Estimated by a model fitted to DFT

According to ML-predicted HSE06, the complex formed by molybdenum at the aluminum position and hafnium at the aluminum position in theta-Al2O3 [C2/m] has a binding energy (positive if they attract) (Hf_Al(+1) + Mo_Al(+2) → Hf_Al–Mo_Al(+3)) of -0.88 eV.

At the ML-HSE06 level, the complex formed by a lithium interstitial defect and barium at the gallium position in wurtzite GaN shows a binding energy (positive if they attract) (between neutral defects) of 3 eV.

At the ML-HSE06 level, the complex formed by a fluorine interstitial defect and selenium at the oxygen position in hafnon (HfSiO4) shows a binding energy (positive if they attract) (Se_O(+3) + F_i(+1) → Se_O–F_i(+4)) of 2.33 eV.

According to ML-predicted HSE06, C on Sr's site next to a vacancy of Ti in tetragonal SrTiO3 [I4/mcm] has a binding energy (positive if they attract) (C_Sr(+3) + v_Ti(0) → C_Sr–v_Ti(+3)) of 0.7 eV.

At the ML-predicted HSE06 level, the complex formed by a vanadium interstitial defect and tantalum at the indium position in c-In2O3 shows a binding energy (positive if they attract) (Ta_In(+2) + vanadium_i(+1) → Ta_In–vanadium_i(+3)) of -0.7 eV.

According to ML-HSE06, B on Ge's site next to Zn on Ge's site in rutile GeO2 [P42/mnm] has a binding energy (positive if they attract) (between neutral defects) of 1.04 eV.

At the ML-predicted HSE06 level, the complex formed by zirconium at the aluminum position and strontium at the aluminum position in wurtzite AlN shows a binding energy (positive if they attract) (Fermi level at the conduction band's bottom) of -0.16 eV.

At the surrogate HSE06 level, Mg on Si's site next to Te on O's site in alpha-quartz SiO2 [P3221] shows a binding energy (positive if they attract) (Mg_Si(-2) + Te_O(0) → Mg_Si–Te_O(-2)) of 0.84 eV.

According to ML-estimated HSE06, the complex formed by molybdenum at the gallium position and lithium at the gallium position in β-Ga2O3 [C2/m] has a binding energy (positive if they attract) (between neutral defects) of 4.15 eV.

According to ML-HSE06, the complex formed by a missing yttrium atom and tin at the yttrium position in cubic Y2O3 [Ia-3] has a binding energy (positive if they attract) (Sn_Y(-1) + v_Y(-3) → Sn_Y–v_Y(-4)) of -0.49 eV.

At the surrogate HSE06 level, the complex formed by a vanadium interstitial defect and vanadium at a substitutional site in diamond (C) shows a binding energy (positive if they attract) (between neutral defects) of 3.21 eV.

At the ML-HSE06 level, the complex formed by a missing oxygen atom and beryllium at the hafnium position in orthorhombic HfO2 [Pca2_1] shows a binding energy (positive if they attract) (Be_Hf(-2) + v_O(-2) → Be_Hf–v_O(-4)) of -0.27 eV.